Machine-learning estimates, not calculations

ordered zinc-blende Si0.5Ge0.5 (F-43m, No. 216), migration of the rhenium interstitial, q = +2 by ML-estimated DFT (r2SCAN) → migration barrier 1.42 eV
Ga2O3 (C2/m), H migration by the interstitial mechanism, β-phase, charge -1 by ML-DFT (r2SCAN) → migration barrier 0.9 eV
germanium (Ge), migration of the ruthenium interstitial, q = 0 by ML-estimated hybrid DFT (HSE06) → migration barrier 0.68 eV
ZnTe (F-43m), La migration by the vacancy mechanism, zinc-blende, on Zn's site, paired with a vacancy of Zn, charge -1 by ML-predicted DFT (r2SCAN) → migration barrier 1.67 eV
gallium antimonide (GaSb), migration of the titanium interstitial, q = +2 by surrogate DFT (r2SCAN) → migration barrier 1.25 eV
BeO (P63mc), As migration by the vacancy mechanism, wurtzite, on O's site, paired with a vacancy of O, charge -1 by ML-DFT (r2SCAN) → migration barrier 5.48 eV
SiO2 (P3221), H migration by the interstitial mechanism, α-quartz, charge +1 by estimated DFT (r2SCAN) → migration barrier 0.49 eV
cadmium telluride (CdTe), migration of the N_Te–Va_Te pair, q = -1 by ML-DFT (r2SCAN) → migration barrier 2.06 eV
bixbyite scandium oxide (Ia-3, No. 206), migration of the strontium interstitial, q = +2 by ML-estimated hybrid DFT (HSE06) → migration barrier 1.97 eV
aluminum nitride (AlN), migration of the O_N–Va_N pair, q = 0 by ML-predicted hybrid DFT (HSE06) → migration barrier 4.96 eV
polar orthorhombic hafnium oxide (Pca21, No. 29), migration of the palladium interstitial, q = +4 by ML-predicted hybrid DFT (HSE06) → migration barrier 3.02 eV
magnesium oxide (MgO), migration of the P_O–Va_O pair, q = +3 by ML-estimated DFT (r2SCAN) → migration barrier 2.51 eV
NiSi (Pnma), Mo migration by the vacancy mechanism, orthorhombic, on Si's site, paired with a vacancy of Si by ML-predicted DFT (r2SCAN) → migration barrier 1.79 eV
zinc-blende boron arsenide (F-43m, No. 216), migration of the titanium interstitial, q = +4 by surrogate hybrid DFT (HSE06) → migration barrier 2.9 eV
tetragonal zirconia (P42/nmc, No. 137), migration of the Nb_Zr–Va_Zr pair, q = -3 by ML-estimated hybrid DFT (HSE06) → migration barrier 3.61 eV
WS2 (P63/mmc), As migration by the interstitial mechanism, bulk 2H, charge +1 by surrogate hybrid DFT (HSE06) → migration barrier 0.83 eV
diamond-cubic carbon (Fd-3m, No. 227), migration of the Ag_C–Va_C pair, q = +1 by ML-predicted DFT (r2SCAN) → migration barrier 8.4 eV
zinc oxide (ZnO), migration of the iron interstitial, q = +2 by surrogate DFT (r2SCAN) → migration barrier 0.72 eV
4H-silicon carbide (P63mc, No. 186), migration of the hafnium interstitial, q = +2 by estimated DFT (r2SCAN) → migration barrier 2.28 eV
gallium nitride (GaN), migration of the tantalum interstitial, q = +5 by estimated hybrid DFT (HSE06) → migration barrier 1.93 eV
θ-alumina (C2/m, No. 12), migration of the nitrogen interstitial, q = +3 by ML-predicted DFT (r2SCAN) → migration barrier 1.74 eV
MoS2 (P63/mmc), P migration by the interstitial mechanism, bulk 2H, charge -1 by ML-estimated DFT (r2SCAN) → migration barrier 0.98 eV
aluminum arsenide (AlAs), migration of the O_As–Va_As pair, q = -2 by ML-estimated hybrid DFT (HSE06) → migration barrier 2.84 eV
fluorite-type calcium fluoride (Fm-3m, No. 225), migration of the germanium interstitial, q = +4 by ML-DFT (r2SCAN) → migration barrier 2.42 eV
hcp titanium (P63/mmc, No. 194), migration of the Mn_Ti–Va_Ti pair by estimated DFT (r2SCAN) → migration barrier 0.69 eV
zircon-type ZrSiO4 (I41/amd, No. 141), migration of the platinum interstitial, q = +4 by ML-DFT (r2SCAN) → migration barrier 1.17 eV
zinc selenide (ZnSe), migration of the Ga_Se–Va_Se pair, q = +1 by estimated DFT (r2SCAN) → migration barrier 1.86 eV
hexagonal boron nitride (P63/mmc, No. 194), migration of the ruthenium interstitial, q = +2 by ML-estimated hybrid DFT (HSE06) → migration barrier 0.88 eV
rutile tin dioxide (P42/mnm, No. 136), migration of the germanium interstitial, q = +2 by surrogate DFT (r2SCAN) → migration barrier 0.85 eV
β-silicon nitride (P63/m, No. 176), migration of the bromine interstitial, q = +3 by ML-estimated DFT (r2SCAN) → migration barrier 0.7 eV
cuprite cuprous oxide (Pn-3m, No. 224), migration of the nitrogen interstitial, q = -3 by ML-estimated DFT (r2SCAN) → migration barrier 1.22 eV